Estimates for ideal, clean interfaces

1. cubic CoO(100)/orthorhombic Na3AgO2(110) interface: ML-estimated r²SCAN+rVV10 ideal work of separation 1.13 J m-2
2. F-43m BeTe(110) on Imma Ca3GeO(121): ML-estimated r²SCAN+rVV10 ideal work of separation 0.81 J m-2
3. cubic Ca(111)/antiperovskite Ti3AlN(100) interface: ML-estimated r²SCAN+rVV10 ideal work of separation 1.52 J m-2
4. cubic ScB12(100)/B2 TbMg(110) interface: ML-estimated r²SCAN+rVV10 ideal work of separation 3.13 J m-2
5. cubic LaPb3(100)/cubic TiC(100) interface: ML-estimated r²SCAN+rVV10 ideal work of separation 1.64 J m-2
6. Sc(0001) bonded to Al-terminated AlB2(0001): ML-estimated r²SCAN+rVV10 (remark: this method has passed no lab check, and failed one on pairs that react) ideal work of separation 3.15 J m-2
7. trigonal BaSb2O6(10-11)/cubic Cu3NbS4(110) interface: ML-estimated r²SCAN+rVV10 ideal work of separation 0.74 J m-2
8. α-MoB(001)/cubic ZnFe2O4(100) interface: ML-estimated r²SCAN+rVV10 (remark: this method failed a lab check: work of separation) ideal work of separation 2.35 J m-2
9. CsCl-type ThTe(111)/cubic ScAs(100) interface: ML-estimated r²SCAN+rVV10 ideal work of separation 1.48 J m-2
10. fluorite ThO2(111)/orthorhombic ScAlN2(010) [wurtzite (10-10)] interface: ML-estimated r²SCAN+rVV10 ideal work of separation 1.22 J m-2
11. cubic PbTiO3(110)/orthorhombic Bi2SiO5(100) interface: ML-estimated r²SCAN+rVV10 ideal work of separation 1.75 J m-2
12. Pm-3m ScPt3(110) on Pm-3m ZrIr3(111): ML-estimated r²SCAN+rVV10 ideal work of separation 4.29 J m-2
13. rhombohedral NaLuS2(10-14)/rock-salt LiF(100) interface: ML-estimated r²SCAN+rVV10 ideal work of separation 0.46 J m-2
14. orthorhombic ScGe(001)/rhombohedral LaCuO3(10-14) interface: ML-estimated r²SCAN+rVV10 ideal work of separation 3.79 J m-2
15. hexagonal Tb(0001)/cubic Co2MnGa(111) interface: ML-estimated r²SCAN+rVV10 ideal work of separation 4.25 J m-2
16. tetragonal ThOS(001)/hexagonal MoSe2(0001) interface: ML-estimated r²SCAN+rVV10 ideal work of separation 0.28 J m-2